Output of a DFT surrogate for known or invented materials (not first-principles results):

With ML-r2SCAN meta-GGA, we obtain for ErAlAs in Cmcm, No. 63 an elastic constant (C33) of 169 GPa.

Calculations on Rh3AlZn2 in P4/mmm with ML-r2SCAN meta-GGA yield an elastic constant (C33) of 311 GPa.

Calculations on Pr3V in Pnma with ML-r2SCAN meta-GGA yield an elastic constant (C33) of 54 GPa.

With ML-r2SCAN meta-GGA, we obtain for Ni3SnC in Cmcm, No. 63 an elastic constant (C33) of 292 GPa.